Estimates, from a fitted model

Table. ML-estimated formation enthalpy [eV/atom].
Ru<sub>2</sub>Y, -0.26
BSe, -0.39
Mg5Sb2S2O14, -2.27
MnCs<sub>4</sub>O<sub>4</sub>, -1.68
Li<sub>7</sub>Ge<sub>3</sub>, -0.35
Pr2.938Bi0.062O4, -3.70
CuV<sub>3</sub>, 0.00
P<sub>2</sub>Pd<sub>3</sub>Br<sub>6</sub>Cl<sub>6</sub>, -0.59
TiY2, -0.04
LuSe<sub>2</sub>, -1.62
NaYbCl4, -2.42
RuS<sub>1.152</sub>Se<sub>0.768</sub>, -0.65
cubic Fe<sub>0.2</sub>Rh<sub>0.8</sub>C (P2<sub>1</sub>3), 0.13
TiH<sub>1.425</sub>Cr<sub>0.075</sub>, -0.45
Nb<sub>3</sub>YO<sub>9</sub>, -3.12
CeAs2, -1.14
Al<sub>2</sub>Na, -0.03
MgNa<sub>2</sub>F<sub>4</sub>, -3.41
monoclinic N<sub>3</sub>Rb<sub>3</sub>W (Cc), -0.52
ScAgSe<sub>2</sub>, -1.24
Y5Cl2O12, -2.68
MnHF (P4/nmm), -1.63
LiSm2O2F3, -3.91
cubic Mn<sub>3</sub>Ce (Pm-3m), -0.14
VSiO4 (I41/amd), -2.79
MgI2Mo3Se6Cl36, -0.71
Ru<sub>3</sub>CuLa<sub>3</sub>, -0.23
tetragonal HfPd<sub>8</sub> (I4/mmm), -0.42
hexagonal Si<sub>3</sub>La<sub>2</sub>O<sub>9</sub> (P6<sub>3</sub>/m), -3.48
Ti<sub>2</sub>GdI<sub>3</sub>Cl<sub>8</sub>, -1.70
SbF<sub>5</sub>, -2.26
Co<sub>0.4</sub>Cr<sub>0.6</sub>As<sub>2.92</sub>, -0.18